Surrogate-model predictions for possibly hypothetical materials (not first-principles results)

Task: estimate the ML-GW (G0W0@r²SCAN) result for K2Li2GeO4 (P-1).
Answer: predicted energy gap 6.86 eV

Task: estimate the ML-HSE06 result for Sc11Ni2As5 (Im-3m).
Answer: predicted energy gap 0.00 eV

Task: estimate the ML-GW (G0W0@r²SCAN) result for CaBe2CdAs4 (Cm).
Answer: predicted energy gap 0.70 eV

Q: What does ML-HSE06 give for ordered Co3Ga5.5Al1.5Ge3N13 (P3)?
A: The predicted energy gap is 2.30 eV.

Q: What does ML-HSE06 give for Sr2TiAlO6 (I4/m)?
A: The predicted energy gap is 0.00 eV.

Q: What does ML-GW (G0W0@r²SCAN) give for BeWN2 (R3m)?
A: The predicted energy gap is 1.79 eV.

Q: What does ML-HSE06 give for Li6CdBr8 (Fm-3m)?
A: The predicted energy gap is 4.63 eV.

Q: What does ML-HSE06 give for La10Te3As5P2 (I4/mmm)?
A: The predicted energy gap is 0.00 eV.

Q: What does ML-HSE06 give for MgZnCdSbN (I4/mmm)?
A: The predicted energy gap is 0.00 eV.

Task: estimate the ML-HSE06+D3 result for C7H7NO4 (Pna21).
Answer: predicted energy gap 3.76 eV

Task: estimate the ML-HSE06 result for Sc6NpSe12 (P63mc).
Answer: predicted energy gap 1.11 eV

Task: estimate the ML-HSE06 result for Ba2InAlTe5 (Cmc21).
Answer: predicted energy gap 1.36 eV

Task: estimate the ML-HSE06+D3 result for Mg12Ga14Sr2Se21S14 (P-3).
Answer: predicted energy gap 2.26 eV

Q: What does ML-HSE06 give for C12H12GaCl2O6V2 (P-1)?
A: The predicted energy gap is 3.34 eV.

Task: estimate the ML-HSE06 result for Ba4CdWO8 (I41/amd).
Answer: predicted energy gap 3.73 eV

Q: What does ML-HSE06 give for AcLa7Sc3Bi21O48 (P21/c)?
A: The predicted energy gap is 3.03 eV.

Q: What does ML-HSE06 give for NaGeN (Pnma)?
A: The predicted energy gap is 1.84 eV.

Q: What does ML-HSE06 give for InCr2VO6 (R3)?
A: The predicted energy gap is 3.10 eV.

Task: estimate the ML-HSE06 result for CaMn3Fe4O13 (Pmc21).
Answer: predicted energy gap 2.35 eV

Q: What does ML-HSE06 give for Mg2SnGeN4 (Pc)?
A: The predicted energy gap is 3.07 eV.

Q: What does ML-DD-r²SCANH with spin-orbit coupling give for Hf(CO3)2 (hafnium(IV) carbonate) (P-3)?
A: The predicted energy gap is 7.85 eV.

Task: estimate the ML-HSE06 result for Y4N2Te2S (C2/m).
Answer: predicted energy gap 1.25 eV

Task: estimate the ML-HSE06 result for Ti3V2Sb(NbO4)6 (R3).
Answer: predicted energy gap 0.91 eV

Q: What does ML-HSE06 give for Sm2MgSiO6 (P21/c) (remark: 4f levels left out)?
A: The predicted energy gap is 6.47 eV.